a-Ga5Se82Si13 was studied in an ML model of a learned potential, where its density equals 3.77 g cm⁻³.

Within an ML model of a learned potential, amorphous S77Sc23 oxynitride with 22% N is found to have a density of 3.21 g cm⁻³.

a-Ga0.74Mg0.26O1.37 was studied in an ML model of a learned potential, where its density equals 3.97 g cm⁻³.

amorphous Al42Mg33Si25 oxide was studied in an ML model of a learned potential, where its density equals 2.72 g cm⁻³.